Estimates for ideal, clean interfaces

When cubic BaTe (100) on top of orthorhombic Au2O3 (100) is calculated with ML-r²SCAN+rVV10, the work of separation is 1.66 J m-2.

When hexagonal LiO (10-10) on top of tetragonal AuI (001) is calculated with ML-r²SCAN+rVV10, the work of separation is 0.28 J m-2.

We ran ML-r²SCAN+rVV10 on I41/amd TiO2(101) on Cmcm CaPtO3(110) and found that its work of separation is 1.94 J m-2.

We ran ML-r²SCAN+rVV10 on 6H SiC (10-10) on top of hexagonal GaN (10-10) and found that its work of separation is 4.09 J m-2.

When cubic ZnGa2O4 (100) on top of orthorhombic Sr2Ta2O7 (010) is calculated with ML-r²SCAN+rVV10, the work of separation is 0.91 J m-2.

When Fm-3m HfN(100) on Fddd TiSi2(010) is calculated with ML-r²SCAN+rVV10, the work of separation is 2.01 J m-2.

When β′-TaRu (110) on top of rhombohedral Y6WO12 (10-11) is calculated with ML-r²SCAN+rVV10 (remark: this method failed a lab check: work of separation), the work of separation is 2.64 J m-2.

When MoSi2-type TaNi2 (001) on top of bct Pa (110) is calculated with ML-r²SCAN+rVV10, the work of separation is 4.32 J m-2.

We ran ML-r²SCAN+rVV10 on Tl (0001) on a rutile-type MgF2 (110) substrate (remark: this method failed a lab check: a work of adhesion's change between two substrates) and found that its work of separation is 0.36 J m-2.

We ran ML-r²SCAN+rVV10 on monoclinic Sr2Ru3O10 (100) on top of orthorhombic Au2O3 (100) (remark: this method failed a lab check: work of separation) and found that its work of separation is 1.36 J m-2.

We ran ML-r²SCAN+rVV10 on B2 ErMg (100) on top of cubic Laves phase ZrW2 (100) and found that its work of separation is 3.85 J m-2.

We ran ML-r²SCAN+rVV10 on HfO2 (010) (Pbca) on top of orthorhombic ZnSiN2 (010) and found that its work of separation is 4.05 J m-2.

When Ni (001) on a TiSi2 (010) (C49 type) substrate is calculated with ML-r²SCAN+rVV10 (remark: this method has passed no lab check, and failed one on pairs that react), the work of separation is 4.34 J m-2.

We ran ML-r²SCAN+rVV10 on B2 HoMg (100) on top of α-Al (100) and found that its work of separation is 2.42 J m-2.

When trigonal PtSe2 (0001) on top of β-WP2 (021) is calculated with ML-r²SCAN+rVV10, the work of separation is 0.36 J m-2.

We ran ML-r²SCAN+rVV10 on P-3m1 CaZn2As2(10-11) on C2/c BiVO4(11-1) and found that its work of separation is 0.7 J m-2.

We ran ML-r²SCAN+rVV10 on orthorhombic HfTe5 (010) on top of tetragonal MoSi2 (110) and found that its work of separation is 0.9 J m-2.

When orthorhombic YSi (111) on top of hexagonal Pt2Si3 (0001) is calculated with ML-r²SCAN+rVV10, the work of separation is 2.62 J m-2.

When F-43m ZnS(100) on Fm-3m K2Pt(110) is calculated with ML-r²SCAN+rVV10, the work of separation is 0.86 J m-2.

When tetragonal ZrO2 (100) on top of pyrochlore Lu2Sn2O7 (110) is calculated with ML-r²SCAN+rVV10, the work of separation is 1.99 J m-2.

We ran ML-r²SCAN+rVV10 on α-Ti3SiC2 (10-12) on top of cubic CdSe (100) (remark: this method failed a lab check: work of separation) and found that its work of separation is 1.24 J m-2.

We ran ML-r²SCAN+rVV10 on tetragonal CrO2 (110) on top of orthorhombic SrSn (010) and found that its work of separation is 2.22 J m-2.

We ran ML-r²SCAN+rVV10 on Fm-3m Pb(111) on Fd-3m NdMg2(111) and found that its work of separation is 1.58 J m-2.

When Pnma PtGe(011) on P63/mmc Ta2AlC(0001) is calculated with ML-r²SCAN+rVV10, the work of separation is 3.7 J m-2.